hexagonal SrCu6Sb4 (P-6) was studied in ML-r²SCAN, where its fraction of daylight transmitted by a 10-nm-thick film equals 26.8 %.